Predictions of a model fitted to DFT for materials that may not exist (not calculations):

We ran ML-r²SCAN on LaMg10Zn18Ga2 (C2/m) and found that its predicted band gap including spin-orbit coupling is 0.00 eV.
When SbRh7 (Fm-3m, No. 225) is calculated with ML-r²SCAN, the phonon zero-point energy EZP is 29.8 meV atom⁻¹.
We ran ML-r2SCAN+rVV10 on Be(0001) on top of ZnO(10−10) and found that its separation between the metal and substrate slabs is 1.90 Å.
We ran ML-r2SCAN+rVV10 on W(110) on top of YSi(111) (remark: this method failed a lab check) and found that its equilibrium contact angle is 97 °.
When ScMoW2O8 (P2/c) is calculated with ML-r2SCAN+U, the stiffness coefficient c44 is 85.1 GPa.
When Li2Pt2Sr (I4/mmm, No. 139) is calculated with ML-r²SCAN, the reflectance at a wavelength of 450 nm is 45.5 %.
We ran ML-r2SCAN shifted to the HSE06 gap on BiAlH5SIO12 (P-31c, No. 163) and found that its index of refraction at 589 nm is 1.82.
When P-6m2 LiPd(0001) on P-6m2 WC(11-20), fit 2 is calculated with ML-r2SCAN+rVV10, the Φ(LiPd) − Φ(WC) is 0.09 eV.
We ran ML-r2SCAN+rVV10 on Nb2Co3B2 (Cmmm, No. 65) and found that its maximum on-site magnetic moment is 1.68 μ_B.
When the Li2O(111) (Fm-3m)/GdVO4(110) (I41/amd) interface is calculated with ML-r2SCAN+rVV10, the interface dipole is -1.21 eV.
When Au7Pd5Ni4Cu6Mn7Ti7 (Cm, No. 8) is calculated with ML-r²SCAN, the DOS(EF) is 0.466 per eV per atom.
When CeCu2TlS4 (Ama2, No. 40) is calculated with ML-HSE, the predicted direct band gap with SOC is 1.42 eV.